{"compound": "trigonal Ta2C(10-10)/rhombohedral NiBr2(0001)", "method": "ML-r²SCAN+rVV10 with HSE06 band edges", "remark": "this method failed a lab check", "electron barrier [eV]": 1.02}
{"compound": "orthorhombic Li3MgCuPbI8", "space_group": "Imm2, orthorhombic", "method": "ML-HSE06 hybrid DFT", "estimated band gap [eV]": 3.05}
{"compound": "orthorhombic Cu2SnTe3(010)/tetragonal BaAu2O4(112)", "method": "ML-r²SCAN+rVV10 with HSE06 band edges", "remark": "this method failed a lab check", "electron barrier [eV]": 1.27}
{"compound": "amorphous Mo60La40 oxynitride with 13% N", "method": "ML-r²SCAN with HSE06's shift", "remark": "a learned potential made the glass; this method failed a lab check", "estimated Tauc gap [eV]": 3.76}
{"compound": "monoclinic CoTa2S6(104) surface", "space_group": "P21/m, monoclinic", "method": "ML-r²SCAN+rVV10", "work function [eV]": 5.71}
{"compound": "Ge0.06As0.14Sb0.05S0.75 glass", "method": "ML-r²SCAN+D3", "remark": "a learned potential made the glass", "formation energy [eV/atom]": -0.06}
{"compound": "Li5Ce5In2Si4P3N19", "space_group": "P21/c", "method": "ML-HSE06 hybrid DFT", "estimated band gap [eV]": 2.40}
{"compound": "Ge/SiGe (Ge fraction 0.0625) interface, strained to Ge (110)", "method": "ML-HSE06 with spin–orbit coupling", "remark": "this method failed a lab check", "hole barrier from the first layer into the second [eV]": 0.53}
{"compound": "Ta0.68Si0.27La0.05O2.315 glass", "method": "ML-r²SCAN with HSE06's shift", "remark": "a learned potential made the glass; this method failed a lab check", "estimated Tauc gap [eV]": 4.88}
{"compound": "Sr3In5", "space_group": "Cmcm", "system": "In and Sr on each other's sites, charge: 0", "method": "ML-r2SCAN meta-GGA", "energy to exchange two nearby atoms [eV]": 2.30}
{"compound": "rhombohedral RhBO3", "space_group": "R-3c, rhombohedral", "method": "ML-r2SCAN meta-GGA", "mean linear thermal expansion at 300 K [ppm/K]": 4.3}
{"compound": "tetragonal PbBiAlTiO6(112) surface", "space_group": "P42/m, tetragonal", "method": "ML-r2SCAN meta-GGA", "ionization energy [eV]": 5.92}
{"compound": "tetragonal Ba4Al5SiAsO12", "space_group": "I-4, tetragonal", "system": "Si–Al antisite pair, charge: 0", "method": "ML-r2SCAN meta-GGA", "energy to exchange two nearby atoms [eV]": 0.67}
{"compound": "tetragonal GaAl8(103) surface", "space_group": "I4/mmm, tetragonal", "method": "ML-r2SCAN meta-GGA", "work function [eV]": 4.14}
{"compound": "In0.0625Al0.5625Ga0.375N/AlGaN (Al fraction 0.5) interface, strained to GaN (10−10)", "method": "ML-HSE06 with spin–orbit coupling", "remark": "this method failed a lab check", "hole barrier from the first layer into the second [eV]": -0.01}
{"compound": "monoclinic Sn5F12", "space_group": "P21/c, monoclinic", "method": "ML-r2SCAN meta-GGA", "electronic permittivity": 3.03}
{"compound": "defect stannite HgGa2S4", "system": "point defect S_Ga, under the most favorable growth conditions for the defect", "method": "ML-r²SCAN with HSE06 band edges", "remark": "further charges may be stable", "formation energy with Fermi level in mid gap [eV]": 2.24}
{"compound": "monoclinic Li7Lu2Tl7S10", "space_group": "P21, monoclinic", "system": "point defect Tl_i, under the most favorable growth conditions for the defect", "method": "ML-r²SCAN with HSE06 band edges", "remark": "further charges may be stable", "formation energy with Fermi level in mid gap [eV]": 1.18}
{"compound": "(Zr,Pr)O_x-inserted amorphous SiO2/HfO2 (inserted cations: 75% Zr, 25% Pr)", "method": "ML-r2SCAN meta-GGA", "remark": "a learned potential made the glass; this method failed a lab check; the HfO2 is largely crystalline", "threshold shift [V]": -0.240}
{"compound": "Ba2BiNbO6", "space_group": "Fm-3m", "method": "ML-r2SCAN meta-GGA", "static dielectric constant": 118}
{"compound": "orthorhombic MgGa8Ni3Sn4O24", "space_group": "Cmc21, orthorhombic", "method": "ML-r²SCANh", "remark": "without LO-TO splitting", "highest zone-center phonon [cm⁻¹]": 786}
{"compound": "rhombohedral Al5Zn15Ni2Pd6", "space_group": "R-3m, rhombohedral", "method": "ML-r2SCAN meta-GGA", "bulk modulus [GPa]": 126}
{"compound": "Sc4Rh5Al", "space_group": "P4/mmm", "method": "ML-r2SCAN meta-GGA", "phonon-limited resistivity at 300 K [μΩ cm]": 6.4}
{"compound": "AcP3O9", "space_group": "C2221", "method": "ML-r²SCAN+U", "formation energy [eV per atom]": -2.80}
{"compound": "ZrCo/SiGe(110) stack", "method": "ML-r2SCAN meta-GGA", "interface energy [J/m²]": 0.15}
{"compound": "Mn3V2Sn4F22", "space_group": "P21/c", "method": "ML-r²SCAN+U", "electron effective mass [electron masses]": 17.8}
{"compound": "Ta3Sn on CdS(0001)", "method": "ML-r²SCAN with HSE06 band edges", "remark": "this method failed a lab check", "electron barrier [eV]": -0.04}
{"compound": "rhombohedral SrCu5P2(0001) surface", "space_group": "R-3m, rhombohedral", "method": "ML-DFT (PBEsol)", "work function [eV]": 2.31}
{"compound": "trigonal K4Sn2Te3S", "space_group": "P-3m1, trigonal", "method": "ML-DD-r²SCANH with spin-orbit coupling", "estimated band gap [eV]": 1.51}
{"compound": "orthorhombic Sn4Ta3O14(230) surface", "space_group": "Pmn21, orthorhombic", "method": "ML-RPBE", "adsorption energy of OH by RPBE [eV]": 0.22}
{"compound": "Ge0.27Te0.36S0.37 glass", "method": "ML-r2SCAN meta-GGA", "remark": "a learned potential made the glass", "static dielectric constant": 12.7}
{"compound": "(Be,Sn)O_x-inserted amorphous SiO2/HfO2 (inserted cations: 50% Be, 50% Sn)", "method": "ML-r2SCAN meta-GGA", "remark": "a learned potential made the glass; this method failed a lab check; the HfO2 is largely crystalline", "threshold shift [V]": 0.024}